Estimates from a network trained on simulations for known or invented materials:

When Zr23O4N28 [C2/m, no. 12] is calculated with ML-HSE, the high-frequency dielectric constant ε∞ is 7.6.